Predictions of a model fitted to DFT for possibly hypothetical materials (not simulated directly)

Calculations on the InAsP (P content 56.25%)/Al0.625Ga0.375As0.4375Sb0.5625 heterojunction, strained to InP (001) with ML-HSE06 + spin-orbit coupling (remark: this method failed a lab check) yield a ΔEv (first layer relative to the second layer) of -0.4 eV. Calculations on the In0.25Al0.0625Ga0.6875Sb/In0.5625Ga0.4375As0.8125P0.1875 heterojunction, strained to InP (110) with ML-HSE06 + spin-orbit coupling (remark: this method failed a lab check) yield a ΔEv (first layer relative to the second layer) of 1.0 eV. Calculations on GaSb/In0.875Al0.125As0.5625Sb0.4375 on InP(001) with ML-HSE06 + spin-orbit coupling (remark: this method failed a lab check) yield a ΔEv (first layer relative to the second layer) of 0.3 eV. Calculations on the CdZnO (Cd content 12.5%)/InAlN (In content 18.75%) heterojunction, strained to In0.3125Al0.6875N (10−10) with ML-HSE06 + spin-orbit coupling (remark: this method failed a lab check) yield a ΔEv (first layer relative to the second layer) of 0.4 eV. With ML-HSE06 + spin-orbit coupling, we obtain for Al0.4375Ga0.5625As/AlAs0.6875P0.3125 on GaAs(110) (remark: this method failed a lab check) a ΔEv (first layer relative to the second layer) of 0.4 eV. Calculations on the InGaAs (In content 87.5%)/ZnSTe (Te content 81.25%) heterojunction, strained to InP (110) with ML-HSE06 + spin-orbit coupling (remark: this method failed a lab check) yield a ΔEv (first layer relative to the second layer) of 0.3 eV. With ML-HSE06 + spin-orbit coupling, we obtain for the SiGe (Ge content 12.5%)/Si0.78125Ge0.125Sn0.09375 heterojunction, strained to Ge (110) (remark: this method failed a lab check) a ΔEv (first layer relative to the second layer) of -0.1 eV. Calculations on In0.625Ga0.375P0.625Sb0.375/Cd0.8125Mg0.1875S0.875Te0.125 on InAs(001) with ML-HSE06 + spin-orbit coupling (remark: this method failed a lab check) yield a ΔEv (first layer relative to the second layer) of 1.1 eV.